A fitted model's guesses for materials that may not exist (not simulated directly):

| Compound | Theory | Remark | Effective metal work function [eV] |
|---|---|---|---|
| BaOs on amorphous Al2O3 | ML-r²SCAN | a learned potential made the glass; this method failed a lab check | 3.3 |
| crystalline Zr3Mg/Al2O3 gate stack, with 7 O/nm² at the interface | ML-r²SCAN | a learned potential made the glass; this method failed a lab check | 3.4 |